# Predictions of a model fitted to DFT

Q: What does ML-r²SCAN+rVV10 give for Fm-3m PbF2(111) on P42/mnm TiO2(110) (remark: this method failed a lab check)?
A: The work of separation is 0.85 J/m².

Task: estimate the ML-RPBE result for the (01$\bar{1}$2) intermetallic Sc$_2$Mg$_2$Au$_3$ surface (R$\bar{3}$m).
Answer: adsorption energy of O by RPBE -2.52 eV

Task: estimate the ML-DFT (r2SCAN) result for the nickel tantalum oxide Ni$_4$Ta$_2$O$_9$ (P$\bar{3}$c1).
Answer: static permittivity 13.9

Task: estimate the ML-DFT (r2SCAN) result for NiZn7O8 (P-43m).
Answer: mean linear thermal expansion at 300 K 4.2 ppm/K

Q: What does ML-hybrid DFT (HSE06) give for MgZrN2 (R-3m)?
A: The energy of formation is -1.45 eV per atom.

Q: What does ML-r²SCAN+rVV10 give for amorphous La54Sc36Si10 oxide (remark: a learned potential made the glass)?
A: The density is 5.28 g/cm³.

Q: What does ML-DFT (r2SCAN) give for Y$_{40}$Sb$_{15}$As$_2$S$_{20}$N$_3$ (Pmm2)?
A: The plasma frequency is 2.48 eV.

Task: estimate the ML-DFT (r2SCAN) result for the C impurity in Rh at T = 750 K.
Answer: free energy of segregation to grain boundaries -0.73 eV

Task: estimate the ML-DFT (r2SCAN) result for Cs$_2$GeMo$_7$Se$_2$O$_{28}$ (P$\bar{4}$).
Answer: shear modulus 18.1 GPa

Q: What does ML-r²SCAN+rVV10 give for the calcium lanthanum selenide CaLa$_2$Se$_4$ (C2/m) (temperature: 300)?
A: The mean lattice thermal conductivity with one isotope of each element at 300 K by the Boltzmann equation in r2SCAN is 2.49 W/(m K).

Task: estimate the ML-DFT (r2SCAN) result for tristrontium uranate (P2$_1$/c).
Answer: shear modulus 43.6 GPa

Task: estimate the ML-HSE06+SOC result for In0.875Al0.125P/In0.8125Ga0.1875As on GaAs0.4375Sb0.5625(110) (remark: this method failed a lab check).
Answer: electron barrier from the first layer into the second -0.46 eV